# Estimates from a network trained on simulations for real and hypothetical materials (not calculations)

formula  functional  remark  Young's modulus [GPa]
amorphous selenium-sulfur (70 at.% Se and 30 at.% S)  ML-r2SCAN+rVV10  a learned potential made the glass  10.6
amorphous Se0.49Si0.3Mg0.21  ML-r2SCAN+rVV10  a learned potential made the glass  36.6
amorphous B0.68W0.32 (ρ = 2.255 g/cm³)  ML-r2SCAN+rVV10  a learned potential made the glass  310
amorphous Bi oxynitride with 50% N  ML-r2SCAN+rVV10  a learned potential made the glass  41.4